| crystal | symmetry | case | functional | remark | result |
|---|---|---|---|---|---|
| YThFe2Os2GeGa3 | P4mm, tetragonal | - | ML-DFT-r2SCAN | - | predicted electronic band gap 0.00 eV |
| amorphous Si27.3La11.7O39.1N22 | - | - | ML-DFT-r2SCAN | a learned potential made the glass | ΔE_form -2.46 eV atom⁻¹ |
| a-ZrO2/crystalline V3Hf interface, with 2 O/nm² at the interface | - | - | ML-DFT-r2SCAN | a learned potential made the glass | unrelaxed work of adhesion 4.17 J m-2 |
| V2Zn2Ir5 | P-1, triclinic | - | ML-DFT-r2SCAN | - | formation enthalpy -0.40 eV atom⁻¹ |
| Ho18Bi5Te3As10 | P-4, tetragonal | - | ML-r2SCAN+rVV10 | - | formation enthalpy -1.50 eV atom⁻¹ |
| LaGaO3/Ba0.5Pb0.5Hf0.25Ge0.75O3 on SrTiO3(001) | - | - | an ML model of a dielectric-dependent hybrid with spin–orbit coupling | this method failed a lab check | CBM of Ba0.5Pb0.5Hf0.25Ge0.75O3 relative to LaGaO3 -1.83 eV |
| Cd in Al at 650 K | - | - | ML-DFT-r2SCAN | - | segregation free energy at grain boundaries (ΔF_seg) -0.37 eV |
| amorphous germanium-tellurium-selenium (8 at.% Ge, 85 at.% Te and 7 at.% Se) | - | - | ML-r2SCAN+rVV10 | a learned potential made the glass | Young's modulus 18.7 GPa |
| Ir2Mo4N3 | P4/mmm | - | ML-DFT-r2SCAN | - | modulus of elasticity in shear 190 GPa |
| (001)-oriented Sr2RhO4 surface | I41/acd, tetragonal | - | ML-RPBE | - | CO adsorption energy using the revised PBE functional of Hammer, Hansen and Nørskov -0.70 eV |
| a-Si0.6Nd0.4O1.8 in contact with GaN | - | - | ML-r2SCAN with hybrid band edges | a learned potential made the glass; this method failed a lab check; 4f levels left out | conduction band discontinuity (barrier for electrons) 2.96 eV |
| ErMo3 | P21/m, monoclinic | - | ML-DFT-r2SCAN | 4f levels left out | predicted electronic band gap 0.00 eV |
| Sn3Sc2Al3O12 | R-3, rhombohedral | - | ML-DFT-r2SCAN | - | bulk modulus B 134 GPa |
| amorphous Si86Zr14 oxynitride with 5% N | - | - | ML-r2SCAN+rVV10 | a learned potential made the glass | gravimetric density 2.62 g/cc |
| Pm-3m YPd3(100) on Pnma NdRhO3(100) | - | - | ML-r2SCAN+rVV10 | this method failed a lab check | interface separation energy 2.98 J m-2 |
| Sc3RuC4/H-terminated diamond(001) interface | - | - | ML-r2SCAN with HSE06 band edges | this method failed a lab check | n-type SBH 4.60 eV |
| Fm-3m CsH(110) on I-42d CuBSe2(103) | - | - | ML-r2SCAN+rVV10 | this method failed a lab check | interface separation energy 0.70 J m-2 |
| MgGaPS | R3m, rhombohedral | P_S | ML-r2SCAN with HSE06 band edges | further charges may be stable | acceptor ionization energy (-1/0) 0.61 eV |
| (11-1)-oriented Pb7Ce4Se13 surface | C2/m, monoclinic | - | ML-DFT-r2SCAN | - | γ_surf 0.36 J m-2 |
| Cs4NiPtAs4 | P-42m | - | ML-DFT-r2SCAN | - | high-frequency dielectric constant 7.84 |
| amorphous Al56Si36Sc8 oxide | - | - | ML-DFT-HSE06 | a learned potential made the glass | predicted band gap E_g including band-tail states 5.59 eV |
| Ca4Au3Te20 | Pm-3n, cubic | - | ML-DFT-r2SCAN | - | predicted electronic band gap 0.00 eV |
| CdInGaTeSe3 | P1 | (001) surface, from the bulk band edges | ML-DFT-HSE06 | - | ionization energy 6.13 eV |
| KTaO3/NaSbO3 heterojunction on a (001) LaGaO3 substrate | - | - | an ML model of a dielectric-dependent hybrid with spin–orbit coupling | this method failed a lab check | VBM of KTaO3 relative to NaSbO3 0.56 eV |